Neural-network predictions for possibly hypothetical materials

- Zr3Ti2In9Rh6 (space group P4/mmm): ML-r²SCAN cohesive energy 4.56 eV per atom
- PtPdRhNi (space group I-4m2, No. 119): ML-optB86b-vdW average volume per atom 13.7 Å³ per atom
- Ag12Ga3In10Mg5 (space group Ima2, No. 46): ML-r²SCAN Im ε_inter at ħω = 1.5 eV 35.4
- Ga2Pd5Y (space group Immm, No. 71): ML-r²SCAN reflectance at 633 nm 58.2 %